ML-r2SCAN gives Rb2HfZn3B2S9 in I-4, #82 an electron effective mass of 1.53 m_0. ML-r²SCAN+rVV10 predicts that Cs2BrF in P4/nmm, #129 has an electron effective mass of 0.42 m_0. ML-r²SCAN, over all directions predicts that FrHo4CuSb4S7 in P-1, #2 has an electron effective mass of 0.34 m_0. ML-HSE06 with spin-orbit coupling where it matters, over all directions predicts that Ba3Hf4Si8O27 in P321 has an electron effective mass of 0.73 m_0. ML-r²SCAN+rVV10 predicts that K2Ba3PaSiS8 in Cm has an electron effective mass of 3.1 m_0. ML-r²SCAN+rVV10 predicts that K2Ba2Ca2I5F5 in C2/c has an electron effective mass of 0.71 m_0. ML-r2SCAN gives Gd2Mn2O7 in Ima2, #46 an electron effective mass of 1.07 m_0. ML-r²SCAN+U gives CaMn2F6 in P-3m1, #164 an electron effective mass of 0.55 m_0. ML-r²SCAN+U gives SrCaNbVH12 in P-1, #2 an electron effective mass of 2.69 m_0. ML-r²SCAN+U gives Sr4Cr2BrClO6 in P1, #1 an electron effective mass of 3.6 m_0. ML-r2SCAN gives PbSn2O5 in Pbam, #55 an electron effective mass of 0.45 m_0. ML-r2SCAN predicts that PbSb2Te4 in R-3m, #166 has an electron effective mass of 0.165 m_0. ML-r2SCAN predicts that HfSn2O6 in Pmmm, #47 has an electron effective mass of 0.30 m_0. ML-r²SCAN+rVV10 gives Ba3Hf2Se7 in I4/mmm, #139 an electron effective mass of 0.250 m_0. ML-r²SCAN+U gives Y2CoTiO6 in Aem2 an electron effective mass of 4.4 m_0. ML-r2SCAN predicts that Mo2O3(PO4)2 in P2_1/m, #11 has an electron effective mass of 5.0 m_0. ML-r2SCAN predicts that BaPtH6 in R-3m, #166 has an electron effective mass of 0.50 m_0. ML-r²SCAN+U predicts that MnNbF6 in P-1, #2 has an electron effective mass of 17.3 m_0. ML-r²SCAN+rVV10 gives LaIrCl6 in C2, #5 an electron effective mass of 2.55 m_0. ML-r2SCAN gives Y9InSi3S21 in R3, #146 an electron effective mass of 1.26 m_0. ML-r2SCAN gives SrCa2F7 in Cm, #8 an electron effective mass of 14.0 m_0. ML-r²SCAN+rVV10 gives SrLuAgSe3 in Cmcm, #63 an electron effective mass of 0.63 m_0. ML-r²SCAN+U predicts that KNa2HfBr6 in R3 has an electron effective mass of 13.0 m_0. ML-r²SCAN+rVV10 gives C9H8O2Te in P2_1, #4 an electron effective mass of 3.9 m_0. ML-r²SCAN+rVV10 gives Rb2Y2PaSe6 in C2/m, #12 an electron effective mass of 1.77 m_0. ML-r2SCAN gives Cs4K2SrCa3F14 in P1, #1 an electron effective mass of 0.52 m_0. ML-r²SCAN+rVV10 predicts that BaIn2Se4 in Cccm has an electron effective mass of 0.33 m_0. ML-r2SCAN gives Ruddlesden–Popper Ba3Zr2O7 an electron effective mass of 0.62 m_0. ML-r2SCAN gives SrZr2F10 in C2/c, #15 an electron effective mass of 5.9 m_0. ML-r²SCAN+rVV10 predicts that K2InP2S7 in C2/m, #12 has an electron effective mass of 1.19 m_0. ML-r²SCAN+rVV10 predicts that C6H12O2N2 in P-1, #2 has an electron effective mass of 3.6 m_0. ML-r²SCAN+rVV10 gives Rb2NaGdCl6 in P2_1/c, #14 an electron effective mass of 46 m_0.